Surrogate-model predictions

4H-SiC, P on Si's site next to Pd on Si's site by ML-predicted HSE06 → binding energy (positive if they attract) (P_Si(+1) + Pd_Si(-2) → P_Si–Pd_Si(-1)) 0.92 eV
Y2O3 [Ia-3], Cu migration by the interstitial mechanism, bixbyite, charge +2 by surrogate r2SCAN → long-range migration barrier 0.88 eV
BAs, O(i) carrying total charge -2, zinc-blende by ML-estimated r2SCAN → migration barrier 1.88 eV
monoclinic Ga2O3, 1NN complex of Y substituting for Ga with the Nb_Ga substitutional defect by ML-HSE06 → binding energy for all-neutral constituents 0.12 eV
2H-MoS2 [P63/mmc], nearest-neighbour configuration of a single Li interstitial and a single Cu interstitial by ML-predicted HSE06 (remark: shallow levels aren't counted) → transition level below conduction band (+1/0) 0.61 eV
AlAs, substitutional Si on the As sublattice diffusing with a As vacancy in charge state -1, zinc-blende by ML-estimated r2SCAN → migration energy 2.55 eV
θ-Al2O3 [C2/m], substitutional Al on the O site directly beside an empty Al lattice site by ML-HSE06 → binding energy associated with Al_O(+5) + v_Al(-1) → Al_O–v_Al(+4) 7.69 eV
zinc-blende GaAs [F-43m], Ga monovacancy paired with Ni at an interstitial site at nearest-neighbour distance by ML-estimated HSE06 → binding energy for all-neutral constituents 1.57 eV
2H-WSe2 [P63/mmc], C replacing a W atom next to interstitial Co by surrogate HSE06 (remark: shallow levels aren't counted) → +1/0 ionization level above the VBM 0.13 eV
monoclinic HfO2 [P21/c], K_Hf-Sn_Hf complex by estimated HSE06 (remark: shallow levels aren't counted) → energy of the -3/-5 transition above the valence band top 5.16 eV
Ge, vacancy-assisted Pd on Ge sites (with V_Ge), q = -2, diamond-cubic by ML-predicted r2SCAN → activation energy for migration 1.06 eV
wurtzite ZnO, Cd on Zn's site next to Cu on Zn's site by estimated HSE06 → binding energy (positive if they attract) (Cd_Zn(+1) + Cu_Zn(0) → Cd_Zn–Cu_Zn(+1)) 0.19 eV
wurtzite AlN, interstitial Mn next to interstitial N by ML-estimated HSE06 (remark: shallow levels aren't counted) → ε(-1/-2) above the valence band maximum 4.88 eV
hexagonal La2O3 [P-3m1], C on La's site next to interstitial vanadium (V, which isn't a vacancy) by ML-HSE → binding energy of the complex (positive = bound) for Fermi level at the conduction band minimum 1.93 eV
cubic BN, F at a site normally held by N next to an empty B lattice site by estimated HSE06 → binding energy in the neutral charge state 7.46 eV
zinc-blende ZnSe, Ta(i), q = +2 by ML-r2SCAN → migration enthalpy 1.32 eV